Properties predicted by machine learning.

crystal	symmetry	case	theory	remark	acceptor ionization energy (0/-) [eV]
Ba3V2O8 (barium orthovanadate)	R-3m, rhombohedral	oxygen-site carbon (C_O)	ML-hybrid DFT (HSE06)	further charges may be stable	3.64